Neither calculated nor measured, every value below is a machine-learned model's estimate of what the named method would find. Some random noise has been added.

The entry for the Sb3V complex in diamond-cubic germanium with an extra hydrogen atom between lattice sites attached records the surrogate HSE06 hybrid DFT neutral-interstitial binding energy as 1.9 eV.
Surrogate HSE06 hybrid DFT Eb (neutral pair from neutral constituents, positive if bound) for the (Cuᵢ–Mnᵢ) defect complex in diamond-cubic germanium (Fd3̄m, No. 227): 1.07 eV.
For the Ba(110)/Zr-terminated aluminium diboride-structured ZrB2(0001) interface with fluorine impurities at 1.1e15 cm⁻² (remark: not checked against measurements), the interfacial work of separation expected from surrogate r2SCAN meta-GGA is 0.8 J/m².
The surrogate HSE06 hybrid DFT result for the binding energy (positive if they attract) (between neutral defects) of the Ni-S pair (Ni_i–S_i) in α-Ge is about 1.0 eV.
For the silicon–nitrogen complex (Si(O)–N(i)) in cubic indium oxide, we find the surrogate HSE06 hybrid DFT E_bind for neutral defects (> 0 is attractive) to be 3.9 eV.
